Approximate values: calculated results with some random noise added.

Applied to TiAl2 on Si(111) (remark: this method failed its lab check), approximate r²SCAN with HSE06 band edges gives the n-type Schottky barrier height as about 0.67 eV.
Evaluating the n-type Schottky barrier height for VIr3 on BeTe(001) (remark: this method failed its lab check) with approximate r²SCAN with HSE06 band edges gives 1.72 eV.
In approximate r²SCAN with HSE06 band edges, the n-type Schottky barrier height associated with a film of HfPt<sub>3</sub> on 4H-SiC(0001) (remark: this method failed its lab check) is about 1.97 eV.
With approximate r²SCAN+rVV10 with HSE06 band edges, the n-type Schottky barrier height for L12 NbRh<sub>3</sub>(111) on top of monoclinic ZrO<sub>2</sub>(110) (remark: this method failed a lab check: a barrier's change between two metals on one substrate) is about 1.52 eV.
Method: approximate r²SCAN with HSE06 band edges; property: n-type Schottky barrier height; structure: Tb on 4H-SiC(0001) (remark: this method failed its lab check; 4f levels left out); value: 1.48 eV.
This section concerns a Ta(110) coating on fluorite-structured CaF<sub>2</sub>(111), whose n-type Schottky barrier height in approximate r²SCAN+rVV10 with HSE06 band edges is about 2.92 eV.
If approximate r²SCAN with HSE06 band edges is used for a film of ZrOs<sub>2</sub> on Si(111) (remark: this method failed its lab check), the resulting n-type Schottky barrier height is about 0.8 eV.
The approximate r²SCAN+rVV10 with HSE06 band edges prediction for the n-type Schottky barrier height of the Co(10-10)–ML WSi<sub>2</sub>N<sub>4</sub> interface (remark: this method failed a lab check: a barrier's change between two contacts, against spectra) is about 0.2 eV.
